# Neural-network predictions for materials that may not exist (not first-principles results)

Compound & Space group & Theory & Remark & Result \\
\hline
Na4GaBi2Si3O12Br & Cc & ML-r²SCAN & - & directionally averaged lattice thermal conductivity κ$_{l}$ at room temperature for a monoisotopic composition (Peierls–Boltzmann equation, r2SCAN) 1.15 W/(m·K) \\
K$_{0.5}$Ag$_{0.5}$Ta$_{0.5}$Nb$_{0.5}$O$_{3}$/PbZrO$_{3}$ heterostructure, coherently strained to (001)-oriented SrTiO$_{3}$ & - & an ML model of a dielectric-dependent hybrid+SOC & this method failed a lab check & barrier height for holes going from K$_{0.5}$Ag$_{0.5}$Ta$_{0.5}$Nb$_{0.5}$O$_{3}$ to PbZrO$_{3}$ -0.58 eV \\